Surrogate-model predictions

ML-estimated r2SCAN run on anatase TiO2, diffusion of interstitial Ge, neutral charge state finished: migration barrier = 1.04 eV
estimated HSE06 run on β-Si3N4 in P63/m, Mg on Si's site next to interstitial vanadium (V, which isn't a vacancy) (remark: shallow levels aren't counted) finished: transition level above valence band (+1/0) = 0.76 eV
surrogate r2SCAN run on zinc-blende GaP, Vac(Ga)-mediated Y(Ga) diffusion, 3- charge state finished: migration barrier = 2.35 eV
ML-r2SCAN run on GaAs in F-43m, Cd migration by the interstitial mechanism, zinc-blende, charge 0 finished: migration barrier = 0.8 eV
ML-estimated HSE06 run on wurtzite AlN in P63mc, S(N)-Ni(i) associate (remark: shallow levels aren't counted) finished: transition level above valence band (+3/+2) = 0.61 eV
surrogate HSE06 run on 2H-WSe2, Cd(W)-Vac(Se) associate finished: binding energy (positive if they attract) (Cd_W(-2) + v_Se(0) → Cd_W–v_Se(-2)) = 0.73 eV
estimated HSE06 run on monoclinic ZrO2, Zn(Zr)-Cr(i) associate finished: binding energy (positive if they attract) (Zn_Zr(-2) + Cr_i(0) → Zn_Zr–Cr_i(-2)) = 0.73 eV
ML-HSE06 run on α-quartz SiO2 in P3221, Hf(Si)-Nb(Si) associate finished: binding energy (positive if they attract) (between neutral defects) = 0.23 eV